Estimates for ideal, clean interfaces

Calculations on a film of TlBiTe2(0001) on Ag2BaS2(0001) with estimated r2SCAN+rVV10 yield a work of separation per unit area of 0.55 J m⁻².
With estimated r2SCAN+rVV10, we obtain for a film of TaB(010) on YAg(100) a work of separation per unit area of 3.71 J m⁻².
Calculations on Li(110) in contact with corundum-structured In2O3(01−12) with estimated r2SCAN+rVV10 (remark: this method failed a lab check: a work of adhesion's change between two substrates) yield an interface separation energy of 2.32 J m⁻².
Calculations on a film of YPt3(100) on NbP(001) with estimated r2SCAN+rVV10 yield a work of separation per unit area of 4.75 J m⁻².
With estimated r2SCAN+rVV10, we obtain for a film of NbRh3(110) on BaSiN2(010) (remark: this method failed a lab check: work of separation) a work of separation per unit area of 1.21 J m⁻².
Calculations on a film of WC(10-10) on K3AuO(110) with estimated r2SCAN+rVV10 (remark: this method failed a lab check: work of separation) yield a work of separation per unit area of 0.75 J m⁻².
With estimated r2SCAN+rVV10, we obtain for a film of NiSi(001) on Ba2OTe(001) (remark: this method failed a lab check: work of separation) a work of separation per unit area of 0.89 J m⁻².
Calculations on Pm-3m NbO(100) on I4/m CsAgO(110) with estimated r2SCAN+rVV10 (remark: this method failed a lab check: work of separation) yield a work of separation per unit area of 2.38 J m⁻².
Calculations on a film of Y4C5(100) on Ir3Si(110) with estimated r2SCAN+rVV10 yield a work of separation per unit area of 3.2 J m⁻².
With estimated r2SCAN+rVV10, we obtain for P6/mmm ScB2(0001) on Fm-3m K2SiF6(110) (remark: this method failed a lab check: work of separation) a work of separation per unit area of 0.62 J m⁻².
Calculations on a film of B13C2(01-15) on TiRu(100) with estimated r2SCAN+rVV10 yield a work of separation per unit area of 4.57 J m⁻².
Calculations on Al(111) in contact with rock salt-structured TaN(001) with estimated r2SCAN+rVV10 (remark: this method has passed no lab check, and failed one on pairs that react) yield an interface separation energy of 2.08 J m⁻².